Machine-learning estimates (not simulated directly):

| Formula | Symmetry | Theory | Average electron effective mass [m_0] |
|---|---|---|---|
| monoclinic Cs₃CeBi₂S₆ | C2/m | ML-r²SCAN+rVV10 | 0.76 |
| tetragonal Li₅AmScGaO₈ | I4̄ | ML-r2SCAN | 16.8 |